Surrogate-model predictions

{"compound": "wurtzite GaN", "system": "Ti_Ga-F_i pair", "method": "ML-predicted HSE06", "binding energy (positive if they attract) (Ti_Ga(+1) + F_i(0) → Ti_Ga–F_i(+1)) [eV]": 0.54}
{"compound": "diamond-cubic Ge", "space_group": "Fd-3m", "system": "extra Li atom between lattice sites paired with the S_Ge substitutional defect at nearest-neighbour distance", "method": "ML-HSE06", "binding energy (positive if they attract) (S_Ge(0) + Li_i(+1) + 2 e⁻ → S_Ge–Li_i(-1)) [eV]": 0.65}
{"compound": "o-HfO2", "space_group": "Pca21", "system": "Be replacing a Hf atom paired with a Cr_i interstitial", "method": "surrogate HSE06", "defect-pair binding energy for Be_Hf(-2) + Cr_i(+3) → Be_Hf–Cr_i(+1) [eV]": 3.06}
{"compound": "4H-SiC", "space_group": "P63mc", "system": "nearest-neighbor pair of substitutional tin on the carbon sublattice and a magnesium atom occupying a silicon site", "method": "ML-predicted HSE06", "binding energy (positive if they attract) (Fermi level at the conduction band's bottom) [eV]": 0.07}
{"compound": "monoclinic ZrO2", "space_group": "P21/c", "system": "nearest-neighbor pair of interstitial N and N replacing an O atom", "method": "ML-HSE06", "neutral binding energy [eV]": 2.35}
{"compound": "wurtzite AlN", "space_group": "P63mc", "system": "substitutional Zr on the Al site with Fe occupying one Al site as its nearest neighbour", "method": "ML-predicted HSE06", "association energy for Fe_Al(-1) + Zr_Al(+1) → Fe_Al–Zr_Al(0) [eV]": 0.89}
{"compound": "beta-Si3N4", "system": "In in place of one Si atom paired with Re on the Si site", "method": "surrogate HSE06", "Fermi-level-dependent binding energy at the valence band's top [eV]": 0.78}
{"compound": "zinc-blende GaAs", "system": "complex of one Ga atom in place of a host As atom and Mn on the Ga sublattice at nearest-neighbour separation", "method": "ML-predicted HSE06", "energy released by the reaction Ga_As(+1) + Mn_Ga(0) → Ga_As–Mn_Ga(+1) [eV]": 1}
{"compound": "Hf0.5Zr0.5O2 in hafnia's polar orthorhombic form, with Hf and Zr in alternate (001) planes", "system": "nearest-neighbour pair of a single Sc atom replacing Hf and Mn on the Zr sublattice", "method": "estimated HSE06", "binding energy, neutral complex from neutral partners [eV]": 0.64}
{"compound": "alpha-quartz SiO2", "space_group": "P3221", "system": "As_O-Cd_Si pair", "method": "surrogate HSE06", "binding energy of the pair in charge state -1 [eV]": 3.56}
{"compound": "zinc-blende GaP", "system": "As_P substitution paired with S substituting for P", "method": "estimated HSE06", "complex binding energy for total charge +1 [eV]": -0.02}
{"compound": "diamond cubic Si", "system": "Cr substituting for Si next to a C_i interstitial", "method": "ML-predicted HSE06", "binding energy (attraction positive) for Cr_Si(+1) + C_i(0) → Cr_Si–C_i(+1) [eV]": 1.15}
{"compound": "bixbyite Sc2O3", "system": "Ag_Sc-F_O complex", "method": "ML-estimated HSE06", "fixed-charge binding energy (q = -1) [eV]": 1.05}
{"compound": "cubic In2O3", "system": "Be_In-Zn_In pair", "method": "surrogate HSE06", "binding energy of the pair in charge state 0 [eV]": 1.05}
{"compound": "cubic InP", "space_group": "F-43m", "system": "Cl occupying one P site in the first coordination shell of a single F atom replacing P", "method": "ML-estimated HSE06", "binding energy (positive if they attract) (Fermi level at the conduction band's bottom) [eV]": 0.73}
{"compound": "MgO", "space_group": "Fm-3m", "system": "nearest-neighbor pair of a Ni interstitial and a Na atom occupying a Mg site", "method": "surrogate HSE06", "binding energy of the pair in charge state +2 [eV]": 1.6}
{"compound": "crystalline InGaZnO4, with Ga and Zn ordered in rows", "system": "Be substituting for Ga paired with a single Mg atom replacing Zn at nearest-neighbour distance", "method": "ML-HSE06", "fixed-charge binding energy (q = -1) [eV]": 0.04}
{"compound": "monoclinic Ga2O3", "system": "N on the O site beside Mo on the Ga site", "method": "ML-predicted HSE06", "binding energy (Fermi level at mid-gap) [eV]": 1.12}
{"compound": "bixbyite Y2O3", "system": "Cu_i interstitial next to interstitial oxygen", "method": "ML-estimated HSE06", "complex binding energy for total charge +2 [eV]": 0.26}
{"compound": "cubic diamond (C)", "system": "extra, interstitial lithium atom paired with a Ni_i interstitial", "method": "ML-estimated HSE06", "fixed-charge binding energy for Li_i(0) + Ni_i(-1) → Li_i–Ni_i(-1) [eV]": 2.41}
{"compound": "α-Al2O3", "space_group": "R-3c", "system": "phosphorus on the oxygen site paired with a chromium atom at an interstitial site", "method": "ML-predicted HSE06", "equilibrium binding energy at the conduction band's bottom [eV]": 0.39}
{"compound": "wurtzite ZnO", "space_group": "P63mc", "system": "Ge occupying one Zn site paired with substitutional Cl on the O site at nearest-neighbour distance", "method": "estimated HSE06", "pair binding energy (Cl_O(+1) + Ge_Zn(+2) → Cl_O–Ge_Zn(+3)) [eV]": -1.36}
{"compound": "h-BN", "space_group": "P63/mmc", "system": "S_N-Y_B pair", "method": "ML-predicted HSE06", "binding energy evaluated at the conduction band's bottom [eV]": 1.73}